Estimated by a model fitted to DFT

Q: What does ML-r²SCAN+rVV10 give for cubic copper(111) deposited on cubic HfRu(111)?
A: The work per unit area to separate the interface into two free surfaces is 3.67 J/m^2.

Task: estimate the ML-r²SCAN+rVV10 result for hexagonal hafnium(0001) deposited on monoclinic lanthanum disilicate (011) (remark: this method failed a lab check: work of separation).
Answer: work per unit area to separate the interface into two free surfaces 1.37 J/m^2

Q: What does ML-r²SCAN+rVV10 give for cubic gold(111) deposited on rhombohedral cuprous chromite (11-20) (remark: this method failed a lab check: work of separation)?
A: The work per unit area to separate the interface into two free surfaces is 1.43 J/m^2.

Q: What does ML-r²SCAN+rVV10 give for cubic MgCu2(110) deposited on orthorhombic zirconium pentatelluride (010)?
A: The work per unit area to separate the interface into two free surfaces is 1.25 J/m^2.

Q: What does ML-r²SCAN+rVV10 give for rhombohedral KDyS2(10-14) deposited on cubic germanium telluride (100)?
A: The work per unit area to separate the interface into two free surfaces is 0.71 J/m^2.

Task: estimate the ML-r²SCAN+rVV10 result for hexagonal titanium aluminum carbide 312 (0001) deposited on cubic ScRh3(111).
Answer: work per unit area to separate the interface into two free surfaces 4.67 J/m^2

Q: What does ML-r²SCAN+rVV10 give for tetragonal PdHg(110) deposited on gallium selenide (0001) [P-6m2] (remark: this method failed a lab check: work of separation)?
A: The work per unit area to separate the interface into two free surfaces is 0.45 J/m^2.

Q: What does ML-r²SCAN+rVV10 give for cubic potassium zinc fluoride (110) deposited on cubic barium stannate (110)?
A: The work per unit area to separate the interface into two free surfaces is 2.28 J/m^2.